Q: What does ML-r2SCAN with HSE06 band edges give for the Se self-interstitial (Se_i) in K2Se3S22 (C2) (under the most favorable growth conditions for the defect) (remark: further charges may be stable)?
A: The formation energy ΔEf with the Fermi level at the center of the bandgap is 0.8 eV.

Q: What does ML-r2SCAN with HSE06 band edges give for a S dopant on a Si site (S_Si) in silica (P3_221) (under the most favorable growth conditions for the defect) (remark: further charges may be stable)?
A: The formation energy ΔEf with the Fermi level at the center of the bandgap is 2.9 eV.

Q: What does ML-r2SCAN with HSE06 band edges give for a Co dopant on a Cd site (Co_Cd) in CdMg4S5 (I-4m2) (under the most favorable growth conditions for the defect) (remark: further charges may be stable)?
A: The formation energy ΔEf with the Fermi level at the center of the bandgap is 0.2 eV.

Q: What does ML-r2SCAN+rVV10 with HSE06 band edges give for an Y dopant on a Ba site (Y_Ba) in AuLaBaTeSe2 (Cmcm) (under the most favorable growth conditions for the defect) (remark: further charges may be stable)?
A: The formation energy ΔEf with the Fermi level at the center of the bandgap is 1.6 eV.

Task: estimate the ML-r2SCAN with HSE06 band edges result for O vacancy in Cs2Zn(H2As2O7)2·2H2O (P-1) (in the growth that favours it most) (remark: further charges may be stable).
Answer: formation energy ΔEf with the Fermi level at the center of the bandgap 0.9 eV

Task: estimate the ML-r2SCAN with HSE06 band edges result for a Si-on-Te antisite (Si_Te) in Ba3SiTeSe4 (I4/mcm) (under the most favorable growth conditions for the defect) (remark: further charges may be stable).
Answer: formation energy ΔEf with the Fermi level at the center of the bandgap 2.9 eV

Q: What does ML-r2SCAN with HSE06 band edges give for a Nd dopant on a Ba site (Nd_Ba) in barium germanate (P2_12_12_1) (under the most favorable growth conditions for the defect) (remark: further charges may be stable)?
A: The formation energy ΔEf with the Fermi level at the center of the bandgap is -0.4 eV.

Q: What does ML-r2SCAN with HSE06 band edges give for a F dopant on an O site (F_O) in SnHf3O8 (P2) (under the most favorable growth conditions for the defect) (remark: further charges may be stable)?
A: The formation energy ΔEf with the Fermi level at the center of the bandgap is -0.2 eV.

Task: estimate the ML model of the study of a defect (r2SCAN, against HSE06's band edges) result for a vanadium dopant on a Ge site in Zn2Ge2SbAs3 (C2) (remark: further charges may be stable).
Answer: defect formation energy E_f (EF at midgap, most favorable chemical potentials) 1.4 eV

Task: estimate the ML model of the study of a defect (r2SCAN, against HSE06's band edges) result for an interstitial H atom (H_i) in magnesium metagermanate (Cmcm) (remark: further charges may be stable).
Answer: defect formation energy E_f (EF at midgap, most favorable chemical potentials) 0.6 eV

Task: estimate the ML model of the study of a defect (r2SCAN, against HSE06's band edges) result for Si on N's site in Ti3N4 (P63/m) (remark: further charges may be stable).
Answer: defect formation energy E_f (EF at midgap, most favorable chemical potentials) 2.9 eV

Q: What does ML-r2SCAN+rVV10 with HSE06 band edges give for a Te dopant on an As site (Te_As) in Sr3As4 (Fdd2) (under the most favorable growth conditions for the defect) (remark: further charges may be stable)?
A: The formation energy ΔEf with the Fermi level at the center of the bandgap is 1.0 eV.

Q: What does ML-r2SCAN with HSE06 band edges give for a vacant Po site (Va_Po) in PoSiGe2 (Pna2_1) (under the most favorable growth conditions for the defect) (remark: further charges may be stable)?
A: The formation energy ΔEf with the Fermi level at the center of the bandgap is 1.6 eV.

Q: What does an ML model of the study of a defect (r2SCAN+rVV10, against HSE06's band edges, with one trapped carrier's self-interaction removed) give for Cd on As's site in As2Se3 (P21/c) (remark: further charges may be stable)?
A: The defect formation energy E_f (EF at midgap, most favorable chemical potentials) is 0.9 eV.

Task: estimate the ML model of the study of a defect (r2SCAN, against HSE06's band edges, with one trapped carrier's self-interaction removed) result for F on S's site in PbScAlS4 (P21) (remark: further charges may be stable).
Answer: defect formation energy E_f (EF at midgap, most favorable chemical potentials) 0.4 eV

Task: estimate the ML-r2SCAN with HSE06 band edges result for a vacant Ni site (Va_Ni) in Ni5Ta3Sb5 (C2) (under the most favorable growth conditions for the defect) (remark: further charges may be stable).
Answer: formation energy ΔEf with the Fermi level at the center of the bandgap 1.1 eV